Machine-learning estimates, not calculations

Within ML-predicted HSE06 hybrid DFT, the Fᵢ–Ca_Zn pair in zinc-blende ZnTe is found to have a binding energy (positive if they attract) (Ca_Zn(0) + F_i(0) → Ca_Zn–F_i(0)) of 0.34 eV.
Within ML-HSE06 hybrid DFT, interstitial Cl next to interstitial O in α-Al2O3 (R-3c) (remark: shallow levels aren't counted) is found to have a transition level above valence band (-2/-3) of 5.17 eV.
The Crᵢ–Crᵢ pair in cubic BN was studied in ML-estimated HSE06 hybrid DFT (remark: shallow levels aren't counted), where its transition level above valence band (+2/+1) equals 3.03 eV.
Si on Ti's site next to interstitial Cu in rutile TiO2 (P42/mnm) was studied in surrogate HSE06 hybrid DFT (remark: shallow levels aren't counted), where its transition level above valence band (+1/0) equals 3.19 eV.
Within estimated HSE06 hybrid DFT, the Oᵢ–Na_Hf pair in ferroelectric orthorhombic HfO₂ (remark: shallow levels aren't counted) is found to have a transition level above valence band (-3/-5) of 2.85 eV.
The As_N–As_N pair in wurtzite AlN was studied in estimated HSE06 hybrid DFT (remark: shallow levels aren't counted), where its transition level above valence band (+3/+2) equals 0.29 eV.
Within surrogate HSE06 hybrid DFT, the N_C–Cl_C pair in 4H-SiC (remark: shallow levels aren't counted) is found to have a transition level above valence band (+3/+2) of 1.57 eV.
S on P's site next to Sn on Ga's site in zinc-blende GaP (F-43m) was studied in ML-predicted HSE06 hybrid DFT, where its binding energy (positive if they attract) (between neutral defects) equals 0.32 eV.
The P_Ga–Cl_As pair in zinc-blende GaAs (F4̄3m, no. 216) was studied in estimated HSE06 hybrid DFT, where its binding energy (positive if they attract) (Cl_As(0) + P_Ga(0) → Cl_As–P_Ga(0)) equals 1.35 eV.
The Mnᵢ–Hᵢ pair in Ca1 F2 (Fm3̄m, no. 225) was studied in ML-HSE06 hybrid DFT (remark: shallow levels aren't counted), where its transition level above valence band (+1/0) equals 5.62 eV.
Interstitial Hf (Hfᵢ) diffusion in zircon-type ZrSiO₄ (I4₁/amd, no. 141) (doubly positive) was studied in ML-r2SCAN meta-GGA, where its migration barrier equals 0.53 eV.
The Clᵢ–O_Sn pair in α-SnO (P4/nmm, no. 129) was studied in surrogate HSE06 hybrid DFT, where its binding energy (positive if they attract) (between neutral defects) equals 1.01 eV.
The V_O–K_Sr pair in tetragonal SrTiO₃ was studied in surrogate HSE06 hybrid DFT, where its binding energy (positive if they attract) (Fermi level at mid-gap) equals -0.15 eV.
Within ML-estimated HSE06 hybrid DFT, the Niᵢ–Sr_In pair in bixbyite In₂O₃ (remark: shallow levels aren't counted) is found to have a transition level above valence band (+2/+1) of 0.04 eV.
The V_O–Be_Ga pair in Ga1 In1 O4 Zn1 (P2/m, no. 10) (atomically ordered alloy) was studied in estimated HSE06 hybrid DFT, where its binding energy (positive if they attract) (Fermi level at the valence band's top) equals 0.49 eV.
Within ML-estimated HSE06 hybrid DFT, the Mn_Ga–Fe_Ga pair in wurtzite GaN is found to have a binding energy (positive if they attract) (Fe_Ga(0) + Mn_Ga(+1) → Fe_Ga–Mn_Ga(+1)) of 0.28 eV.
Within estimated r2SCAN meta-GGA, interstitial In (Inᵢ) diffusion in wurtzite ZnO (P6₃mc, no. 186) (triply positive) is found to have a migration barrier of 1.12 eV.
Within ML-estimated HSE06 hybrid DFT, the Liᵢ–Feᵢ pair in Mg1 O1 (Fm3̄m, no. 225) (remark: shallow levels aren't counted) is found to have a transition level above valence band (+3/+2) of 2.36 eV.
Within ML-predicted HSE06 hybrid DFT, the Na_Si–N_O pair in hafnon (HfSiO₄) is found to have a binding energy (positive if they attract) (N_O(0) + Na_Si(-3) → N_O–Na_Si(-3)) of 0.26 eV.
The Te_O–Ba_Zr pair in baddeleyite (ZrO₂) was studied in ML-estimated HSE06 hybrid DFT, where its binding energy (positive if they attract) (Ba_Zr(0) + Te_O(+2) → Ba_Zr–Te_O(+2)) equals 2.7 eV.
Within ML-predicted HSE06 hybrid DFT, the Sc_Mo–Cl_S pair in molybdenite (MoS₂) (P6₃/mmc, no. 194) is found to have a binding energy (positive if they attract) (Cl_S(+1) + Sc_Mo(-1) → Cl_S–Sc_Mo(0)) of 1.02 eV.
The Nᵢ–Ca_La pair in rhombohedral LaAlO₃ (R3̄c, no. 167) was studied in estimated HSE06 hybrid DFT (remark: shallow levels aren't counted), where its transition level above valence band (-1/-2) equals 2.9 eV.
Within estimated HSE06 hybrid DFT, the Fᵢ–Cᵢ pair in C (Fd3̄m, no. 227) (remark: shallow levels aren't counted) is found to have a transition level above valence band (+1/0) of 0.2 eV.
Within surrogate HSE06 hybrid DFT, the Kᵢ–P_Ge pair in diamond-cubic Ge (Fd3̄m, no. 227) is found to have a binding energy (positive if they attract) (Fermi level at the conduction band's bottom) of 0.13 eV.